These calculated values have been blurred a little, so none is exact

[approximate r2SCAN] LiTaO3 [R3c], Sn migration by the interstitial mechanism, rhombohedral, charge +4 (remark: In r2SCAN the search met a form with two or more host atoms on other elements' sites, 2.0 eV under the path's top): migration barrier (in all three dimensions) = 3.87 eV
[approximate r2SCAN] ZnO, vacancy-mediated F_O (V_O partner) carrying total charge +3, wurtzite (remark: The guest and the vacancy have formal charges of one sign, so they may repel, and be kept together only by the definition; The lowest form's or the saddle's largest moves, in the smaller cell and then in HSE06, add up to over 0.8 Å, so HSE06's value is less sure): diffusion barrier (within the (0 0 1) plane) = 1.28 eV